Surrogate-model predictions

Compound; Case; Functional; Remark; Transition level above valence band (0/-1) [eV]
baddeleyite-type HfO2; K substituting for Hf paired with a Lu atom occupying a Hf site; surrogate HSE06; shallow levels aren't counted; 1.16